Compound; Space group; Case; Theory; Remark; Ionisation energy [eV]
LaRhO3; Pnma; (102) surface, from the bulk band edges; ML-r2SCAN meta-GGA; -; 4.17
(110) HoTeO4 surface; #13; from the bulk band edges; ML-HSE06 hybrid DFT; 4f levels left out; 6.11
MgZnGe3Te5; R3m; (11-20) surface, from the bulk band edges; ML-HSE06 hybrid DFT; -; 5.12
ZnInHfN3; Cmc21; (100) surface, from the bulk band edges; ML-HSE06 hybrid DFT; -; 5.56
SrTiO3; P2/c; (100) surface, from the bulk band edges; ML-HSE06 hybrid DFT; -; 7.04
(230) InBF4 surface; #31; from the bulk band edges; ML-r2SCAN meta-GGA; -; 7.09
(001) NbOF3 surface; #19; from the bulk band edges; ML-HSE06 hybrid DFT; -; 11.16
(001) AgZn(SO4)F surface; #44; from the bulk band edges; ML-r2SCAN meta-GGA; -; 6.99
(10-1) Pb3SI3F surface; #11; from the bulk band edges; ML-HSE06 hybrid DFT; -; 6.28
NaLi2NbSi4O12; C2; (021) surface, from the bulk band edges; ML-r2SCAN meta-GGA; -; 7.97
(100) RbB5O6(OH)4·2H2O surface; #41; from the bulk band edges; ML-r2SCAN+rVV10; -; 7.28
(011) Sr3Cu2O5 surface; #71; from the bulk band edges; ML-r2SCAN+U; -; 3.33
BaNi2Nb2O8; R-3; (01-12) surface, from the bulk band edges; ML-HSE06 hybrid DFT; -; 7.22
Ag3VO4; C2/c; (11-1) surface, from the bulk band edges; ML-r2SCAN meta-GGA; -; 5.56
Cd3MgSe4; P-43m; (100) surface, from the bulk band edges; ML-HSE06 hybrid DFT; -; 6.14
Ag2GeO3; Cc; (010) surface, from the bulk band edges; ML-r2SCAN+rVV10; -; 5.99